Estimates for ideal, clean interfaces

At the ML-predicted r²SCAN+rVV10 level, P4/mmm MnPt(101) on P63/mmc Mg(0001) shows an interface separation energy of 2.5 J/m2.
According to ML-predicted r²SCAN+rVV10, monoclinic Nb₂Se(100) on top of cubic SrMg(110) has an interface separation energy of 1.4 J/m2.
According to ML-predicted r²SCAN+rVV10, orthorhombic Ag₃Sn(100) on top of rosiaite-type PbSb₂O₆(112̄0) (remark: this method failed a lab check: work of separation) has an interface separation energy of 1.1 J/m2.
At the ML-predicted r²SCAN+rVV10 level, P63/mmc Na3As(0001) on P-3m1 CaI2(0001) shows an interface separation energy of 0.2 J/m2.
According to ML-predicted r²SCAN+rVV10, bcc Na(100) on top of tetragonal MnO₂(100) (remark: this method failed a lab check: work of separation) has an interface separation energy of 1.7 J/m2.
At the ML-predicted r²SCAN+rVV10 level, Heusler Co₂FeSi(111) on top of C40 TaGe₂(101̄0) shows an interface separation energy of 4.4 J/m2.
At the ML-predicted r²SCAN+rVV10 level, tetragonal NbP(101) on top of tetragonal MgF₂(100) (remark: this method failed a lab check: work of separation) shows an interface separation energy of 0.4 J/m2.
At the ML-predicted r²SCAN+rVV10 level, tetragonal TiAl₃(101) on top of trigonal Ti₆O(101̄0) shows an interface separation energy of 3.8 J/m2.
At the ML-predicted r²SCAN+rVV10 level, P6/mmm NdGa2(10-11) on R3m MoS2(0001) (remark: this method failed a lab check: work of separation) shows an interface separation energy of 0.8 J/m2.
According to ML-predicted r²SCAN+rVV10, fcc Co(110) on top of orthorhombic PdSi(011) has an interface separation energy of 3.6 J/m2.
According to ML-predicted r²SCAN+rVV10, Rh(111) on SiC(11−20) (4H structure) (remark: this method failed its lab check) has a work of interfacial separation per unit area of 3.8 J/m2.
At the ML-predicted r²SCAN+rVV10 level, trigonal Ni₂In₃(0001) on top of antifluorite Na₂O(111) (remark: this method failed a lab check: work of separation) shows an interface separation energy of 0.5 J/m2.